ML-r²SCAN gives CaGe<sub>2</sub>Mg<sub>2</sub>Y (space group P-3m1) a lowest plasmon excitation energy of 13.6 eV.

ML-r²SCAN predicts that Cu<sub>2</sub>PtY<sub>4</sub> (space group I4/mcm) has an absorptive part of the interband relative permittivity at 1.25 eV of 29.4.

ML-r²SCAN gives AlCaTi (space group I4/mmm) a Debye temp. of 390 K.

ML-r2SCAN with HSE06 band edges gives a Sn-on-Tm antisite in Sn3Cu3Tm6Er3S14O7 (space group P6_3, no. 173) (in the growth that favours it most) (remark: further charges may be stable) an E<sub>f</sub>(q = 0, E<sub>F</sub> = E<sub>VBM</sub>) of 1.08 eV.

ML-r²SCAN gives In<sub>24</sub>Mg<sub>7</sub>ScSi<sub>16</sub> (space group Pmm2) a ρλ along the most favorable axis of 17.8 ×10⁻¹⁶ Ω m².

ML-r2SCAN+rVV10 gives non-crystalline Si<sub>0.67</sub>Zr<sub>0.16</sub>Ba<sub>0.12</sub>B<sub>0.05</sub>O<sub>0.947</sub>N<sub>0.605</sub> (remark: a learned potential made the glass) an average cation coordination of 4.66.

ML-r²SCAN gives HfMg<sub>3</sub>N<sub>6</sub>Zr<sub>2</sub> (space group C2/m) (300 K) a 90% thermal conductivity accumulation frequency of 266 cm⁻¹.

ML-r2SCAN+rVV10 and r2SCAN predicts that MnRh<sub>2</sub>Se<sub>4</sub> (space group C2/m) has a position of the strongest infrared absorption band of 214 cm⁻¹.

ML-r²SCAN gives Ru<sub>2</sub>Si<sub>2</sub>U (space group I4/mmm) a DOS(E<sub>F</sub>) (with SOC) of 0.602 per eV per atom.

ML-r²SCAN predicts that GeMgO<sub>6</sub>Se (space group P312) has an electron effective mass m<sub>n</sub>* (density of states) of 0.45 m_0.

ML-r2SCAN+rVV10 shifted to the HSE06 gap predicts that Br<sub>6</sub>CeK<sub>2</sub>Tl (space group R3) has a reciprocal dispersive power of 41.0.

ML-r²SCAN gives a neutral vacant protactinium site (Va<sub>Pa</sub>) in O<sub>9</sub>Pa<sub>2</sub>PuRb<sub>3</sub> (space group P-3m1) (protactinium-rich environment) a change in net magnetisation of 0.57 μB.

ML-r2SCAN+rVV10 predicts that amorphous Pb55Ga25B20 oxide (remark: a learned potential made the glass) has an average cation coordination of 4.24.

ML-r²SCAN gives a neutral O vacancy in Gd3SbO7 (space group P-1) (O-rich) an E<sub>f</sub> (unrelaxed) of 4.91 eV.

ML-r²SCAN gives NiPt<sub>3</sub> (space group P6<sub>3</sub>/mmc) an imaginary permittivity ε″ at 633 nm of 22.3.

ML-r²SCAN gives B<sub>6</sub>FeReW (space group Pnma) an abs(P(E<sub>F</sub>)) of 0.0 %.